Crystal  Symmetry  System  Theory  Remark  Result
CrInTe2  P-3m1  -  ML-r²SCAN+rVV10  -  shear modulus 20.8 GPa
a-NbO1.52N0.65 on a GaN substrate  -  -  ML-r²SCAN with hybrid band edges  a learned potential made the glass; this method failed a lab check  electron barrier 0.18 eV
Sc2GeSe5  C2/c  -  ML-DD-r²SCANH with spin-orbit coupling  -  predicted band gap 1.93 eV
TaPa2LiO8  P-42m  neutral protactinium monovacancy, Pa-rich  ML-r²SCAN  -  defect formation energy 15.92 eV
Ga3CaAs7(100) slab  P21/c  from the bulk band edges  ML-HSE  -  ionization energy 4.22 eV
OsAl2(001) [I4/mmm] grown on GeSb2Te4(0001) [R-3m]  -  -  ML-r²SCAN+rVV10  this method failed a lab check  work of separation 1.16 J/m²
Rh4Mo21Ti4Ta3  Imm2  -  ML-r²SCAN  -  predicted band gap 0.00 eV
Pt4Pd2Ir4Ga3Ca3  Cmmm  -  ML-r²SCAN  -  plasma frequency 3.33 eV
HfN(100) [Fm-3m]/Xe(100) [Fm-3m] interface  -  -  ML-r²SCAN+rVV10 with HSE06 band edges  this method failed a lab check  electron barrier 0.78 eV
Ir(111)/LiTaO3(11−20) (lithium niobate structure)  -  -  ML-r²SCAN+rVV10  this method failed a lab check  work of separation 1.57 J/m²
Zn15Be3Te4Se14  Cc  selenium vacancy (V_Se) diffusion, ion charge: 2, path: the easiest  ML-HSE06 on a learned potential's paths  -  migration barrier 1.62 eV
1L PdSe2 supported on Ru(10-11)  -  -  ML-r²SCAN+rVV10 with HSE06 band edges  this method failed a lab check  electron barrier 1.14 eV